# A fitted model's guesses for possibly hypothetical materials

Task: estimate the ML-DFT-r2SCAN result for orthorhombic Ac3CuGa2 in #63.
Answer: stiffness matrix element C44 19.0 GPa

Q: What does ML-r²SCAN+rVV10 give for triclinic S22H24CuN4O4 in #2?
A: The universal anisotropy index A^U is 1.53.

Q: What does ML-DFT-r2SCAN give for Nb8Co2Mo in C2/m?
A: The 400–700 nm absorption cross section per volume of a sphere in water in the small-particle limit is 10.3 μm²/μm³.

Task: estimate the ML-r²SCAN shifted to the HSE06 gap + SOC result for orthorhombic Rb2BiTeO4(TaO4) in #73.
Answer: photon energy hν at the 10 per micron onset of direct absorption 4.31 eV

Q: What does ML-r²SCAN+U give for monoclinic LiFe3F10 in #12?
A: The volume per atom is 12.4 Å³ per atom.

Q: What does ML-DFT-r2SCAN give for tetragonal RhPdSn2 in #139?
A: The unscreened intraband plasma energy is 5.41 eV.

Q: What does ML-DFT-r2SCAN give for hexagonal Sc10PdPt3 in #194?
A: The ρλ is 35.4 ×10⁻¹⁶ Ω m².

Task: estimate the ML-r²SCAN+rVV10 with HSE06 band edges result for Si on As's site in AlAs in F-43m (in the growth that favours it most) (remark: further charges may be stable).
Answer: formation energy E_f of the defect with charge -1 for a Fermi level at the top of the valence band 1.83 eV

Task: estimate the ML-r²SCAN+rVV10 result for Co(PF6)2 in P-1.
Answer: stiffness matrix element C13 16 GPa

Q: What does ML-DFT-r2SCAN give for orthorhombic TaV in #65?
A: The universal anisotropy index A^U is 0.149.

Q: What does ML-DFT-r2SCAN give for tetragonal NbRhPd2 in #139?
A: The characteristic Debye temperature Θ is 393 K.

Q: What does ML-DFT-r2SCAN give for monoclinic VMnC in #12?
A: The E(lowest non-FM order) − E(FM) is -39 meV per magnetic atom.